| Formula | Space group | Case | Functional | E_surf [J m-2] |
|---|---|---|---|---|
| SrTe₃Y₂ | No. 71 | (010) face | ML-r2SCAN | 0.36 |
| CoF₆FeRb | No. 2 | (101̄) face | ML-r2SCAN+U | 0.41 |
| InK₂Se₄ | No. 227 | (111) face | ML-r2SCAN | 0.15 |
| AuLa₂RhZn | No. 11 | (010) face | ML-PBEsol | 0.91 |